Estimates, from a fitted model

Table. ML-estimated band gap E_g [electron volts].
Pb0.55Sn0.45Te (Fm-3m, #225) = 0.08
Rb2GeSe1.4Te1.6 = 1.52
Hg3ISbTe4 = 1.59
Tb4Al0.1Ga0.9SbS9 = 2.22
Ba4Nd6O13 = 4.62
CaCuPt4O6 = 0.77
BiTePS2 = 0.92
PbS1.42O0.58 = 1.37
LaScSe3 (Pna2_1, #33) = 1.41
NaSr4B3O9 = 5.55
Ba2NaNb3O10 = 3.37
KSb2PO8 = 3.94
KN1.2C6.8 = 2.30
Li2CaV2Se7 = 0.90
Ba4InAg0.95Na0.05O6 = 3.03
S0.03Ag2Se0.97 = 0.36
Ba2Nd2B4O11 = 5.16
Nd0.75La0.25CrOSe2 = 0.89
Hg0.94Ni0.06Te = 0.33
SnSeO = 1.49
Cs3NaMnCl6 = 5.15
FeLiS2 = 1.19
CuFe0.97Cr0.03O2 = 1.32
NiS0.99O0.01 = 0.24
La2MnPO6 = 3.06
Cu1.92O0.99N0.0828Br0.0072 = 2.46
K0.4Li1.6O = 5.56
Y2Se2.85S0.15 = 2.09
CuGa0.3In0.7Te2 = 1.08
Ge2Sb2O2Te0.3S2.7 = 1.81
K2NbTlSe4 = 2.08
La3CuSiSe6.72S0.28 = 2.13